Neural-network predictions for real and hypothetical materials.

crystal	symmetry	system	method	remark	result
Ta₄O₅N₃	#8	-	ML-r2SCAN	-	E_form -2.31 eV per atom
Rb₃BeF₅	#140	(103) facet, from the bulk band edges	ML-r2SCAN	-	ionization energy 6.07 eV
MoN₂	#187	point defect Po_N	an ML model of the study of a defect (r2SCAN, against HSE06's band edges)	further charges may be stable	defect formation energy (DFE) with E_F at the center of the band gap, under defect-favoring growth conditions 8.49 eV
ZrIr₃/AlGaSb₂(110) stack	-	-	ML-r2SCAN	-	interfacial energy γ 0.57 J/m2
Sc₃Nb on an a-ZrO₂ substrate	-	-	ML-r2SCAN	a learned potential made the glass; this method failed a lab check	effective work function 3.59 eV
Sr₃WO₆	#1	-	ML-r2SCAN+U	-	modulus of rigidity (G) 48.5 GPa
KB₃Se₅	#33	(100) facet	ML-r2SCAN	-	ionization energy 4.92 eV
RuO₂(110)/single-layer phosphorene	-	-	ML-r2SCAN+rVV10	-	unrelaxed interfacial cleavage energy 2.14 J/m2
Pd	Fm-3m	dilute Co solute	ML-r2SCAN	-	impurity solution energy relative to its pure element -0.13 eV
bilayer ZnC4H2O4(H2O)2	-	-	ML-r2SCAN+rVV10	this method failed a lab check	separation work 0.621 J/m2
ZnZr₂As₂S₂	#44	-	ML-r2SCAN	-	B_0 86 GPa
GaCrWO₆	#163	-	ML-r2SCAN+U	without LO-TO splitting	highest-frequency Γ mode without LO–TO splitting 839 cm-1